crystal & symmetry & case & theory & remark & result \\
\hline
α-Ga2O3(11-20)/NbGe2 interface & - & - & ML-DFT (r2SCAN) & - & areal energy density of the interface 0.88 J/m² \\
RbNdV4O12 & C2/c & neutral Nd vacancy, Nd-rich & ML-DFT (r2SCAN) & - & defect formation energy 14.66 eV \\
Mg(0001) on In2O3(01−12) (corundum structure) & - & - & ML-r2SCAN+rVV10 & this method failed a lab check & separation work 2.28 J/m² \\
PtMo3 & Pm-3n, #223 & - & ML-DFT (r2SCAN) & without LO-TO splitting & highest-frequency Γ mode without LO–TO splitting 245 cm^-1 \\
Rh4Pt4Ni10ZnMn & P-4m2, #115 & - & ML-DFT (r2SCAN) & - & shear modulus 95 GPa \\
WZnCa3Sr8Ba3 & R3, #146 & - & ML-DFT (r2SCAN) & - & shear modulus 7.4 GPa \\
Al4CaBa2RaFr4 & Pmn21, #31 & - & ML-r2SCAN+rVV10 & - & shear modulus 6.3 GPa \\
Ir4RhV5 & P4/mmm, #123 & - & ML-DFT (r2SCAN) & - & E_form -0.52 eV/atom \\
Al4Si9As8 & P4/mmm, #123 & - & ML-r2SCAN, quasi-harmonic to first order & - & r²SCAN orientation-averaged coefficient of linear thermal expansion at 300 K 4.7 ×10⁻⁶ K⁻¹ \\
Al2Pd3Y & P6/mmm, #191 & - & ML-DFT (r2SCAN) & - & predicted band gap 0.00 eV \\
SnGa4Sb2S & I-42m, #121 & - & ML-HSE06+D3 & - & E_form -0.19 eV/atom \\
Ag2SrGeS4 & I222, #23 & - & ML-DFT (r2SCAN) & - & electron effective mass m* 0.274 m₀ \\